Predictions of a model fitted to DFT (not calculations)

Task: estimate the ML-r2SCAN result for Ba5Y2B2TeO14 in P21/m (at 300 K).
Answer: isotopically pure lattice thermal conductivity 1.28 W/(m K)

Q: What does ML-r2SCAN give for Li5NbTe5 in C2/c?
A: The shear modulus is 9.3 GPa.

Q: What does ML-r2SCAN, quasi-harmonic to first order give for AlBeGeN3 in Cc?
A: The mean linear thermal expansion at 300 K by r2SCAN is 3.8 10⁻⁶/K.

Task: estimate the ML-r2SCAN result for W5Si3 on AlGaN2(000-1).
Answer: interface energy 1.89 J/m²

Q: What does ML-r2SCAN+rVV10 give for ClO2ReF6 in P2/c?
A: The hole mass is 26.6 m_e.

Q: What does ML-r2SCAN and r2SCAN+rVV10 give for LaI3 (lanthanum triiodide) in P6_3/m?
A: The electronic permittivity is 5.13.

Task: estimate the ML-r2SCAN result for InAgPtMg in F-43m.
Answer: plasma frequency 7.98 eV

Task: estimate the ML-r2SCAN with HSE06's shift result for glassy Ge10Sb23Te67 (remark: a learned potential made the glass; this method failed a lab check).
Answer: predicted Tauc gap 0.53 eV

Q: What does ML-r2SCAN give for Mg6N3Br2F in P-3m1?
A: The bulk modulus is 92 GPa.

Q: What does ML-r2SCAN+rVV10 and HSE06 give for FeO2C2N2 in Cmc2_1?
A: The static permittivity is 4.50.

Task: estimate the ML-r2SCAN result for Nb3Se4 in P-6m2.
Answer: energy of formation -0.99 eV per atom

Task: estimate the ML-r2SCAN result for the (001) surface of Bi2YNa3S6 in C2/m (from the bulk band edges).
Answer: ionization potential 3.79 eV

Q: What does ML-HSE06 + spin-orbit coupling give for the In0.3125Al0.125Ga0.5625P0.6875Sb0.3125–AlAs heterointerface, strained to GaAs (110) (remark: this method failed a lab check)?
A: The hole barrier from the first layer into the second is 0.83 eV.

Q: What does ML-r2SCAN give for Au4Ta3N2 in P6_3/mmc?
A: The shear modulus is 67 GPa.

Task: estimate the ML-r2SCAN result for Ir7Sb in Fm-3m.
Answer: bulk modulus 326 GPa

Q: What does ML-r2SCAN+U give for MnGeO3 (manganese metagermanate) in Pmma (T = 300 K)?
A: The isotopically pure lattice thermal conductivity is 9.1 W/(m K).